Estimated by a model fitted to DFT

θ-Al2O3, Ag atom at an interstitial site in the +2 charge state by ML-predicted r2SCAN -> kinetic barrier to long-range diffusion 0.46 eV
diamond cubic Si (space group Fd-3m), complex of Al in place of one Si atom and Pd in place of one Si atom by ML-estimated HSE06 -> pair binding energy at total charge +1 1.25 eV
monoclinic HfO2, nearest-neighbour configuration of the Fe_i defect and Ca substituting for Hf by estimated HSE06 (remark: shallow levels aren't counted) -> transition level above valence band (+3/+2) 0.09 eV
4H-SiC, F_Si substitutional defect and Fe at an interstitial site on neighbouring sites by ML-estimated HSE06 -> defect-pair binding energy for F_Si(+2) + Fe_i(+1) → F_Si–Fe_i(+3) 0.37 eV